Machine-learning estimates, not calculations

| formula | theory | remark | interfacial work of separation [J/m²] |
|---|---|---|---|
| silica (110) (I4̄2d) on top of cesium fluoride (110) (Fm3̄m) | ML-predicted r2SCAN+rVV10 | - | 0.63 |
| R-3m B13C2(01-12) on Fm-3m Al(111) | ML-predicted r2SCAN+rVV10 | - | 2.75 |
| ditantalum nitride (101̄0) (P3̄1m) on top of niobium phosphide (103) (I4₁md) | ML-predicted r2SCAN+rVV10 | - | 3.39 |
| interface between silver (001) and tantalum pentoxide (111) (B-type pentoxide structure) | ML-predicted r2SCAN+rVV10 | this method failed a lab check: a work of adhesion's change between two substrates | 0.61 |
| P-3m1 CaMg2Bi2(10-11) on Fdd2 Sr3P4(010) | ML-predicted r2SCAN+rVV10 | - | 0.6 |
| aluminum (110) (Fm3̄m) on top of copper vanadium selenide (110) (P4̄3m) | ML-predicted r2SCAN+rVV10 | this method failed a lab check: work of separation | 1 |
| titanium(III) oxide (011̄2) (R3̄c) on top of K₂Pt (110) (Fm3̄m) | ML-predicted r2SCAN+rVV10 | this method failed a lab check: work of separation | 0.95 |
| niobium gallium carbide (0001) (P6₃/mmc) on top of cadmium (0001) (P6₃/mmc) | ML-predicted r2SCAN+rVV10 | - | 2.84 |
| Co(0001) on NaF(001) (rock salt structure) | ML-predicted r2SCAN+rVV10 | this method failed a lab check: a work of adhesion's change between two substrates | 0.38 |
| neodymium monosulfide (100) (Fm3̄m) on top of nickel monoboride (010) (Cmcm) | ML-predicted r2SCAN+rVV10 | - | 1.96 |
| copper dialuminide (110) (I4/mcm) on top of Hf₂Ge (101) (I4/mcm) | ML-predicted r2SCAN+rVV10 | - | 2.9 |
| Cmcm VB(010) on I-42d CdGeAs2(101) | ML-predicted r2SCAN+rVV10 | this method failed a lab check: work of separation | 2.62 |
| MgPd (110) (Pm3̄m) on top of ZrPtGe (100) (Pnma) | ML-predicted r2SCAN+rVV10 | - | 2.76 |
| interface between calcium (111) and yttrium orthosilicate (001) (X2 oxyorthosilicate structure) | ML-predicted r2SCAN+rVV10 | this method failed a lab check: a work of adhesion's change between two substrates | 1.12 |
| sodium yttrium sulfide (101̄4) (R3̄m) on top of lithium hydroxide (001) (P4/nmm) | ML-predicted r2SCAN+rVV10 | - | 0.52 |
| interface between iridium (001) and sodium chloride (110) (rock salt structure) | ML-predicted r2SCAN+rVV10 | this method failed a lab check: a work of adhesion's change between two substrates | 0.81 |
| Al(111) on WSi2(001) (molybdenum disilicide structure) | ML-predicted r2SCAN+rVV10 | this method has passed no lab check, and failed one on pairs that react | 2.51 |
| yttrium antimonide (100) (Fm3̄m) on top of Co₂MnSn (110) (Fm3̄m) | ML-predicted r2SCAN+rVV10 | - | 1.79 |
| beryllium oxide (0001)B (P6₃mc) on top of molybdenum ditelluride (0001) (P6₃/mmc) | ML-predicted r2SCAN+rVV10 | - | 0.39 |
| chromium aluminum carbide (101̄0) (P6₃/mmc) on top of AgScO₂ (0001) (R3̄m) | ML-predicted r2SCAN+rVV10 | this method failed a lab check: work of separation | 2.09 |
| BaAg₅ (101̄0) (P6/mmm) on top of RbNdSe₂ (0001) (R3̄m) | ML-predicted r2SCAN+rVV10 | this method failed a lab check: work of separation | 0.46 |
| BaNb₄O₆ (001) (P4/mmm) on top of TaIr₃ (110) (Pm3̄m) | ML-predicted r2SCAN+rVV10 | - | 2.03 |
| yttrium monosilicide (111) (Cmcm) on top of PdCoO₂ (0001) (R3̄m) | ML-predicted r2SCAN+rVV10 | - | 4.34 |
| P4/mmm NbRu(110) on P63/mmc Hf3Al3C5(0001) | ML-predicted r2SCAN+rVV10 | - | 3.64 |
| Sr₂PdO₃ (001) (Immm) on top of titanium cobalt antimonide (110) (F4̄3m) | ML-predicted r2SCAN+rVV10 | - | 1.46 |
| Ta₃Al₂C (110) (P4₁32) on top of PtSb (101̄0) (P6₃/mmc) | ML-predicted r2SCAN+rVV10 | - | 2.82 |
| strontium titanate (110) (Pm3̄m) on top of cesium hydride (110) (Fm3̄m) | ML-predicted r2SCAN+rVV10 | - | 0.76 |
| ditungsten carbide (111) (Pbcn) on top of PtAl (100) (P2₁3) | ML-predicted r2SCAN+rVV10 | - | 3.42 |
| ditantalum nitride (101̄0) (P3̄1m) on top of indium tantalate (010) (P2/c) | ML-predicted r2SCAN+rVV10 | this method failed a lab check: work of separation | 3.24 |
| interface between niobium (110) and bismuth oxide (010) (bismite structure) | ML-predicted r2SCAN+rVV10 | this method failed a lab check: a work of adhesion's change between two substrates | 2.14 |
| P6/mmm MgB2(10-11) on Fm-3m RbBr(100) | ML-predicted r2SCAN+rVV10 | this method failed a lab check: work of separation | 0.37 |
| interface between nickel monoaluminide (110) and V-terminated trivanadium silicide (001) (A15 structure) | ML-predicted r2SCAN+rVV10 | this method has passed no lab check, and failed one on pairs that react | 3.23 |